Estimated by a model fitted to DFT

Task: estimate the surrogate hybrid DFT (HSE06) result for a complex of boron incorporated on the aluminum sublattice and a vacancy on the oxygen sublattice in sapphire (aluminium oxide) (remark: shallow levels aren't counted).
Answer: transition level below conduction band (+3/+2) 7.91 eV

Q: What does ML-predicted hybrid DFT (HSE06) give for a complex of nitrogen incorporated on the oxygen sublattice and rhenium incorporated on the hafnium sublattice in polar orthorhombic hafnium dioxide [Pca2_1]?
A: The binding energy (positive if they attract) (N_O(-1) + Re_Hf(+1) → N_O–Re_Hf(0)) is 0.73 eV.

Task: estimate the surrogate DFT (r2SCAN) result for Ti_i diffusion in 4H-carborundum (net charge 0).
Answer: migration barrier 2.64 eV

Task: estimate the ML-predicted hybrid DFT (HSE06) result for a complex of boron incorporated on the zirconium sublattice and a native oxygen interstitial in monoclinic zirconium oxide.
Answer: binding energy (positive if they attract) (B_Zr(-1) + O_i(0) → B_Zr–O_i(-1)) 0.69 eV

Q: What does estimated DFT (r2SCAN) give for diffusion of the Co_C-V_C complex in diamond-cubic carbon (singly positive)?
A: The migration barrier is 7.55 eV.

Q: What does ML-estimated hybrid DFT (HSE06) give for a complex of magnesium incorporated on the aluminum sublattice and selenium incorporated on the nitrogen sublattice in 2H-aluminium nitride?
A: The binding energy (positive if they attract) (Mg_Al(0) + Se_N(+3) → Mg_Al–Se_N(+3)) is 1.84 eV.

Q: What does ML-hybrid DFT (HSE06) give for a complex of the chromium interstitial and the nitrogen interstitial in diamond cubic elemental silicon (remark: shallow levels aren't counted)?
A: The transition level above valence band (+1/0) is 0.42 eV.